Surrogate-model predictions (not simulated directly):

formula	space group	functional	shear modulus [GPa]
BaGeO2(SO4)	P21	ML-r2SCAN+rVV10	32
orthorhombic CuMnS$_2$	Pna2$_1$, no. 33	ML-r2SCAN+rVV10	16